Learned estimates of DFT results for known or invented materials (not simulated directly).

- PS3Y4 (Cmmm): ML-r2SCAN reflectivity at the bottom of the spectral dip 7 %
- Sr2FeZnSb (P4/mmm): ML-r2SCAN maximum plasma frequency 2.7 eV